Output of a DFT surrogate for materials that may not exist:

Q: What does ML-r2SCAN give for Rh3IrPt4 (space group #139)?
A: The B_0 is 283 GPa.

Q: What does ML-r2SCAN+rVV10 with HSE06 band edges give for C2/m NbAs2(001) on Amm2 KNbO3(010) (remark: this method failed a lab check)?
A: The electron barrier height is -0.15 eV.